Properties predicted by machine learning for known or invented materials (not simulated directly):

When amorphous Ta0.45La0.41Hf0.14O2.02 is calculated with ML-DFT (r2SCAN) (remark: a learned potential made the glass), the dielectric constant κ (static) is 20.9.
When amorphous Si0.58Sn0.42O2 is calculated with ML-DFT (r2SCAN) (remark: a learned potential made the glass), the dielectric constant κ (static) is 7.11.
We ran ML-DFT (r2SCAN) on amorphous Pb71Zn29 oxide (remark: a learned potential made the glass) and found that its dielectric constant κ (static) is 18.3.
When amorphous Te70Ba25Ti5 oxide is calculated with ML-DFT (r2SCAN) (remark: a learned potential made the glass), the dielectric constant κ (static) is 17.4.
When amorphous Ta0.62B0.32Ge0.06O2.15 is calculated with ML-DFT (r2SCAN) (remark: a learned potential made the glass), the dielectric constant κ (static) is 12.8.
When amorphous Al69Sr26Si5 oxide is calculated with ML-DFT (r2SCAN) (remark: a learned potential made the glass), the dielectric constant κ (static) is 9.1.
We ran ML-DFT (r2SCAN) on amorphous Zr0.38N0.62 (ρ = 2.445 g/cm³) (remark: a learned potential made the glass) and found that its dielectric constant κ (static) is 24.8.
When amorphous tellurium silicon oxynitride (Si/(Te+Si) = 0.38, N/(N+O) = 0.17) is calculated with ML-DFT (r2SCAN) (remark: a learned potential made the glass), the dielectric constant κ (static) is 13.5.
When amorphous Si0.48C0.19O0.07H0.26 (ρ = 2.135 g/cm³) is calculated with ML-DFT (r2SCAN) (remark: a learned potential made the glass), the dielectric constant κ (static) is 9.2.
We ran ML-DFT (r2SCAN) on amorphous calcium phosphorus oxynitride (P/(Ca+P) = 0.35, N/(N+O) = 0.67) (remark: a learned potential made the glass) and found that its dielectric constant κ (static) is 13.0.
When amorphous Y0.77Si0.23O1.61 is calculated with ML-DFT (r2SCAN) (remark: a learned potential made the glass), the dielectric constant κ (static) is 15.3.
When amorphous Si0.63Ba0.14Hf0.12B0.11O1.8 is calculated with ML-DFT (r2SCAN) (remark: a learned potential made the glass), the dielectric constant κ (static) is 6.63.
We ran ML-DFT (r2SCAN) on amorphous As74H19O7 at 2.153 g/cm³ (remark: a learned potential made the glass) and found that its dielectric constant κ (static) is 14.8.
When amorphous Ti64Y16Zr13W7 oxide is calculated with ML-DFT (r2SCAN) (remark: a learned potential made the glass), the dielectric constant κ (static) is 26.3.
When amorphous Cu0.5Ga0.41O0.09 (ρ = 2.788 g/cm³) is calculated with ML-DFT (r2SCAN) (remark: a learned potential made the glass), the dielectric constant κ (static) is 18.0.
When amorphous Si–N (94 at.% Si and 6 at.% N, ρ = 2.503 g/cm³) is calculated with ML-DFT (r2SCAN) (remark: a learned potential made the glass), the dielectric constant κ (static) is 17.8.